Estimates, from a fitted model

ML-estimated band gap [electronvolts]:
Se0.01Te0.99: 0.35
Ga4GeSe7: 2.48
SnInTe: 0.48
tetragonal Zn0.76Mn2.24O4 (No. 141): 1.99
SnIn2Ag2S6: 1.71
SC2: 3.03
SnSr2SeO6: 3.99
NaB(SeO4)2: 4.87